# Approximate values from a learned model (not simulated directly)

ML-DFT (r2SCAN) run on Sr3YAl2 in Pmc2_1 finished: √⟨v_F²⟩ = 2.02 ×10⁵ m/s
ML-DFT (r2SCAN) run on Ti4CH in I4_1md finished: √⟨v_F²⟩ = 2.41 ×10⁵ m/s
ML-DFT (r2SCAN) run on Ti2AgC in Cmcm finished: √⟨v_F²⟩ = 2.73 ×10⁵ m/s
ML-DFT (r2SCAN) run on AlHf3As6 in P6_3/mcm finished: √⟨v_F²⟩ = 6.00 ×10⁵ m/s
ML-r2SCAN+rVV10 run on CaLa2ZrIn4Bi5 in Immm finished: √⟨v_F²⟩ = 5.59 ×10⁵ m/s
ML-DFT (r2SCAN) run on Ca3Zn6Sn4Sb2 in R3m finished: √⟨v_F²⟩ = 5.92 ×10⁵ m/s
ML-DFT (r2SCAN) run on RuNi4Ga5 in P4/mmm finished: √⟨v_F²⟩ = 5.81 ×10⁵ m/s
ML-DFT (r2SCAN) run on ScCu5Zn4 in P4/mmm finished: √⟨v_F²⟩ = 8.2 ×10⁵ m/s
ML-DFT (r2SCAN) run on V5Si3B in P6_3/mcm finished: √⟨v_F²⟩ = 2.42 ×10⁵ m/s
ML-DFT (r2SCAN) run on Nb2Mo2C3 in Cmmm finished: √⟨v_F²⟩ = 5.13 ×10⁵ m/s
ML-DFT (r2SCAN) run on Mg3AgGa2 in P-3m1 finished: √⟨v_F²⟩ = 12.1 ×10⁵ m/s
ML-DFT (r2SCAN) run on Ca8Pd5B in P4mm finished: √⟨v_F²⟩ = 3.92 ×10⁵ m/s